# A fitted model's guesses for known or invented materials (not calculations)

ML-DFT-r2SCAN run on ordered SrGe₀.₇₅Si₀.₂₅ (Pmm2) finished: bulk modulus = 42.6 GPa
ML-DFT-HSE06 run on melt-quenched amorphous Ge–As–Se–S (18 at.% Ge, 14 at.% As, 20 at.% Se and 48 at.% S) (remark: a learned potential made the glass) finished: estimated bandgap without tail states = 2.81 eV
ML-r²SCAN+rVV10 run on Co₁₂P₇ (P6̄), P–Co antisite pair, charge: 0 finished: formation energy of a close antisite pair = 2.98 eV
ML-DFT-HSE06 run on KTiO(TaO4) (C2/c) finished: estimated band gap = 4.44 eV
ML-DFT-r2SCAN run on (201)-oriented Co₅Ga₃ surface (Pbam) finished: surface energy per unit area = 1.64 J/m^2
ML-DFT-r2SCAN run on (101̄4)-oriented Na₁₂BiNb₃O₁₆ surface (R3m), from the bulk band edges finished: ionization potential = 4.70 eV
ML-DFT-r2SCAN run on Cd₂HoAsO₆ (P2₁/c), evaluated at temperature T = 300 K finished: lattice thermal conductivity κl in the absence of isotopic disorder = 3.20 W/mK
ML-r²SCAN with HSE06 band edges run on Zr₂Ag in contact with Si (111), with interfacial As (remark: this method failed a lab check) finished: n-type barrier height = 0.30 eV
ML-DFT-r2SCAN run on interface between Be₃Mg and amorphous SiO₂ (remark: a learned potential made the glass; this method failed a lab check) finished: eWF = 3.33 eV
ML-r²SCAN+rVV10 run on melt-quenched amorphous Sb–Te–S (39 at.% Sb, 41 at.% Te and 20 at.% S) (remark: a learned potential made the glass) finished: energy of formation ΔEf = -0.07 eV atom⁻¹
ML-DFT-r2SCAN run on Ru (P6₃/mmc), Zn in dilute solid solution finished: impurity solution energy relative to its pure element = 0.47 eV
ML-RPBE run on (100)-oriented Ba₂CaSb₂ surface (Cmc2₁) finished: RPBE adsorption energy of C = 4.14 eV